Machine-learning estimates (not calculations)

Task: estimate the ML-DFT-r2SCAN result for Ir3 V2 W1 (P4/mmm, tetragonal).
Answer: current spin polarisation P 2 %

Task: estimate the ML-DFT-r2SCAN result for Ni13 Rh3 (P-6m2, hexagonal).
Answer: current spin polarisation P 45 %

Task: estimate the ML-DFT-r2SCAN result for Au6 Cu1 H6 Mg10 Pd1 (Immm, orthorhombic).
Answer: current spin polarisation P 12 %

Q: What does ML-DFT-r2SCAN give for Cu2 La2 Pt1 (C2/m, monoclinic)?
A: The current spin polarisation P is 1 %.

Task: estimate the ML-DFT-r2SCAN result for Ca1 Ga1 Ni1 Sc1 (F-43m, cubic).
Answer: current spin polarisation P 12 %

Task: estimate the ML-DFT-r2SCAN result for Fe6 Mg2 Mn1 Rh18 (C2/m, monoclinic).
Answer: current spin polarisation P 11 %

Q: What does ML-r²SCAN+rVV10 give for Mn1 Se1 Te1 (R-3m, rhombohedral)?
A: The current spin polarisation P is 73 %.

Q: What does ML-DFT-r2SCAN give for Bi1 Fe1 Pd2 (P4/mmm, tetragonal)?
A: The current spin polarisation P is 33 %.

Q: What does ML-DFT-r2SCAN give for ScNiCoCu (F-43m)?
A: The current spin polarisation P is 29 %.

Q: What does ML-DFT-r2SCAN give for Mn3 Mo1 V2 (P4/mmm, tetragonal)?
A: The current spin polarisation P is 28 %.

Q: What does ML-DFT-r2SCAN give for Ga2 Hf3 Ni4 Ti3 (P4/mmm, tetragonal)?
A: The current spin polarisation P is 0 %.

Q: What does ML-DFT-r2SCAN give for PbCu5Ag2 (P4/mmm)?
A: The current spin polarisation P is 19 %.

Task: estimate the ML-DFT-r2SCAN result for CoIr2Au (Im-3m).
Answer: current spin polarisation P 10 %

Task: estimate the ML-DFT-r2SCAN result for Ca1 Eu1 Hg3 Mg4 Ni3 (R-3m, rhombohedral).
Answer: current spin polarisation P -2 %

Q: What does ML-r²SCAN+U give for O6 Re1 Sr2 Zn1 (Pm, monoclinic)?
A: The current spin polarisation P is 100 %.

Task: estimate the ML-DFT-r2SCAN result for Y3Zr4Ga5Co18Ag7 (P63/mmc).
Answer: current spin polarisation P 51 %

Task: estimate the ML-DFT-r2SCAN result for Be12 Cu5 Sn1 (Immm, orthorhombic).
Answer: current spin polarisation P 9 %

Q: What does ML-DFT-r2SCAN give for Cu2 In4 La3 Ni3 (P-3m1, trigonal)?
A: The current spin polarisation P is 5 %.

Q: What does ML-DFT-r2SCAN give for WNi5Cu2 (I4/mmm)?
A: The current spin polarisation P is 8 %.

Task: estimate the ML-DFT-r2SCAN result for Ba2CoNi (Fm-3m).
Answer: current spin polarisation P 23 %

Task: estimate the ML-DFT-r2SCAN result for Ba1 Ir14 Sn1 (P4/mmm, tetragonal).
Answer: current spin polarisation P 15 %

Q: What does ML-r²SCAN+U+rVV10 give for F2 Mo1 O1 (Immm, orthorhombic)?
A: The current spin polarisation P is 21 %.

Task: estimate the ML-DFT-r2SCAN result for Mn5 Ru6 Zn1 (Immm, orthorhombic).
Answer: current spin polarisation P 17 %

Task: estimate the ML-DFT-r2SCAN result for Mn3 Zn2 (P4_132, cubic).
Answer: current spin polarisation P 24 %

Task: estimate the ML-DFT-r2SCAN result for In2 Ni3 Pb1 Rh3 Y3 (Immm, orthorhombic).
Answer: current spin polarisation P 13 %

Task: estimate the ML-DFT-r2SCAN result for Ni1 Rh1 Ru1 (P-62m, hexagonal).
Answer: current spin polarisation P -7 %

Q: What does ML-DFT-r2SCAN give for Ga2 Mn6 Sn4 Te1 (P6/mmm, hexagonal)?
A: The current spin polarisation P is 37 %.

Q: What does ML-r²SCAN+U give for Li3 Ni2 O6 Pt1 (C2/m, monoclinic)?
A: The current spin polarisation P is 100 %.

Task: estimate the ML-r²SCAN+U result for Cr1 F4 Na3 (Pm-3m, cubic).
Answer: current spin polarisation P 90 %

Task: estimate the ML-DFT-r2SCAN result for Co1 Ga5 Ni4 (P4/mmm, tetragonal).
Answer: current spin polarisation P 23 %

Task: estimate the ML-DFT-r2SCAN result for Ni2 Sn1 V1 (Fm-3m, cubic).
Answer: current spin polarisation P 7 %

Task: estimate the ML-DFT-r2SCAN result for Ga1 Ni1 Sc4 Zn2 (R-3m, rhombohedral).
Answer: current spin polarisation P 13 %